# A fitted model's guesses for materials that may not exist

Task: estimate the ML-r2SCAN+rVV10 result for Sr2ScGaS5 [Cmc2_1, no. 36].
Answer: Θ_D from the first moment of the phonon DOS 381 K

Task: estimate the ML-r²SCAN result for Mg6HgBr2O12 [C2/m, no. 12].
Answer: Θ_D from the first moment of the phonon DOS 711 K

Q: What does ML-r2SCAN+U give for Sr6La2Mn4In4Sn8O33 [C2/c, no. 15]?
A: The Θ_D from the first moment of the phonon DOS is 573 K.

Task: estimate the ML-r²SCAN result for Sn2MnTiS5 [Cmc21].
Answer: Θ_D from the first moment of the phonon DOS 353 K

Task: estimate the ML-r²SCAN result for Y6Ni7Al16 [Fm-3m, no. 225].
Answer: Θ_D from the first moment of the phonon DOS 419 K

Q: What does ML-r2SCAN+rVV10 give for HfNI [R-3m]?
A: The Θ_D from the first moment of the phonon DOS is 499 K.

Task: estimate the ML-r²SCAN result for Ta2Ir2GaSb [I-42d, no. 122].
Answer: Θ_D from the first moment of the phonon DOS 305 K

Q: What does ML-r2SCAN+U give for Ra2CoNbO6 [I4/mmm, no. 139]?
A: The Θ_D from the first moment of the phonon DOS is 555 K.

Q: What does ML-r²SCAN give for K3MnCr5Te2S8 [R-3m, no. 166]?
A: The Θ_D from the first moment of the phonon DOS is 377 K.

Q: What does ML-r2SCAN+rVV10 give for YBiS3 [P2_1/m, no. 11]?
A: The Θ_D from the first moment of the phonon DOS is 336 K.

Task: estimate the ML-r2SCAN+rVV10 result for ordered Mg0.75Zn0.25Te [P1, no. 1].
Answer: Θ_D from the first moment of the phonon DOS 290 K

Q: What does ML-r²SCAN give for LuV2Fe10 [P2/c]?
A: The Θ_D from the first moment of the phonon DOS is 389 K.